{"formula": "Sr2CoN2I", "sg": "P2_1/m", "xc": "ML-r²SCAN", "mean longitudinal polar phonon [meV]": 28.3}
{"formula": "Li2ZnTeSe4", "sg": "I-4", "xc": "ML-r²SCAN", "mean longitudinal polar phonon [meV]": 25.5}